Estimated by a model fitted to DFT

{"formula": "anatase TiO2", "case": "single N atom replacing O paired with one Mo atom in place of a host Ti atom at nearest-neighbour distance", "xc": "ML-estimated HSE06", "remark": "shallow levels aren't counted", "transition level below conduction band (0/-1) [eV]": 0.09}